Estimates, from a fitted model

For each compound: ML-estimated volume per atom [Å^3]; ML-estimated room-temperature thermal conductivity [W m⁻¹ K⁻¹]
Sb10Pb6S21, 24.8 0.80
Zn3AlPO7, 11.75 2.69
Cs2PtSe3Cl, 33.2 0.55
K2H2CuOF5, 13.34 1.16
Rb2PdF4, 20.0 1.44
Pb13Si10H12O34F10, 13.19 1.32
Sr2BeSi2O7, 12.78 2.68
MnH4CSO (Pbca), 11.29 1.75
SmI3H4O11, 13.31 0.90
SbSeBr3, 32.8 0.52
Cu2.2CdGa0.8Se4, 22.8 2.97
C7Se2N2Cl4.75Br0.25, 19.17 1.87
Ho4InSbS9, 22.1 0.72
Cd3Si5Ag6Se16, 24.5 0.403
LiGd2HgB5O12, 10.80 2.09
K5CuH2O4, 17.72 1.15